Surrogate-model predictions

4H-SiC, first-neighbour pair formed by Cl on the C sublattice and Bi at a site normally held by C; surrogate HSE06; binding energy (positive if they attract) (Fermi level at mid-gap): -0.56 eV